Output of a DFT surrogate for materials that may not exist

compound  theory  Schottky barrier Φn [eV]
TiAl(101)/NaCl(110) (rock salt structure)  ML-r²SCAN+rVV10 with HSE06 band edges  1.7